- β-(InxGa1−x)2O3 (x = 0.125)–β-(AlxGa1−x)2O3 (x = 0.75) heterointerface (substrate: β-Al0.25In0.25Ga1.5O3(010)): an ML model of a dielectric-dependent hybrid with spin–orbit coupling (remark: this method failed a lab check) electron barrier from the first layer into the second 1.62 eV
- Zr0.6Al0.4O1.8–InGaAs2 interface: ML-r2SCAN with hybrid band edges (remark: a learned potential made the glass; this method failed a lab check) electron barrier 2.68 eV
- a-As19Sb8Se73: an ML model of a learned potential density 4.44 g/cm³
- Ta2Te3 (2L): ML-r2SCAN+rVV10 (remark: this method failed a lab check) work of separation 0.352 J/m²
- crystalline WAlN2/HfO2 stack: ML-DFT-r2SCAN (remark: a learned potential made the glass; this method failed a lab check) effective work function 4.01 eV
- (211)-oriented ZrPd4Si2 surface (P42/mnm): an ML model of the study of adsorption in HSE06 (starting from r2SCAN's structures) adsorption energy of OH by HSE06 -1.26 eV
- Ni2GaPaO6 (R3): ML-DFT-HSE06 estimated band gap 4.27 eV
- a-Si0.53Al0.35Sr0.12O1.415N0.193: an ML model of a learned potential density 2.83 g/cm³
- CaLaInO4 (I4mm): ML-DFT-r2SCAN estimated band gap 3.13 eV
- (116)-oriented Cu2AuGa surface (I-4m2): ML-DFT-r2SCAN surface energy 1.12 J/m²
- CdIn4As4S (R3m), As on S's site: ML-DD-RSH-CAM (remark: further charges may be stable) transition level above valence band (0/-1) 0.01 eV
- ZnTiO3 (0001) covered by Pd (001): ML-r2SCAN+rVV10 (remark: this method failed a lab check) work of separation 1.31 J/m²
- Zn(0001) on LiTaO3(11−20) (lithium niobate structure): ML-r2SCAN+rVV10 (remark: this method failed a lab check) work of separation 0.53 J/m²
- Ag2(OH)3Cl (C2/m): ML-DFT-r2SCAN electron effective mass 0.45 electron masses
- BeZnSi2As4 (Pc), at a temperature of 300 K: ML-DFT-r2SCAN isotopically pure lattice thermal conductivity 35 W/(m K)
- K3BeB5O10 (P-1): ML-DFT-r2SCAN hole mass 16.2 m_e
- (20-1)-oriented Fr2RbAgAuF9 surface (C2), from the bulk band edges: ML-DFT-r2SCAN ionization energy 6.60 eV
- crystalline Pt3Al/ZrO2 stack: ML-DFT-r2SCAN (remark: a learned potential made the glass; this method failed a lab check) effective work function 4.84 eV
- CaTi3Bi4 (Pm-3m): ML-r2SCAN, quasi-harmonic to first order mean linear thermal expansion at 300 K by r2SCAN 13.7 10⁻⁶/K
- (110)-oriented K2Ca2Ta3O10 surface (Fm-3m): ML-r2SCAN+rVV10 surface energy 1.37 J/m²
- Sc3CoAl (C2/m): ML-DFT-r2SCAN plasma frequency 1.92 eV
- amorphous Si13Ga87 alloy: ML-r2SCAN+rVV10 (remark: a learned potential made the glass) formation energy 0.12 eV/atom
- Ca2OsH2 (I4/mmm): ML-DFT-r2SCAN shear modulus 29.9 GPa
- GaSnW4C3 (P-6m2): ML-DFT-r2SCAN estimated band gap 0.00 eV
- a-Sb32Ge21Te47: ML-DFT-r2SCAN (remark: a learned potential made the glass) static dielectric constant 41.5
- amorphous Zr69Ge18La13 oxide: ML-r2SCAN+rVV10 (remark: a learned potential made the glass) density 5.42 g/cm³
- LaTi2O2 (I4/mmm): ML-DFT-r2SCAN formation energy -2.35 eV per atom
- AuPt2 (Fm-3m): ML-DFT-r2SCAN phonon-limited resistivity at 300 K 8.3 μΩ cm
- amorphous Zr oxynitride with 43% N: ML-DFT-r2SCAN (remark: a learned potential made the glass) static dielectric constant 29.2
- TaV3Cu3O13 (P1): ML-DFT-HSE06 estimated band gap 3.45 eV
- CaScPd2Si2 (P-3m1): ML-DFT-r2SCAN formation energy -0.89 eV per atom
- (12-2)-oriented Cr4O9 surface (P21/m): ML-r2SCAN+rVV10 ionization energy 6.97 eV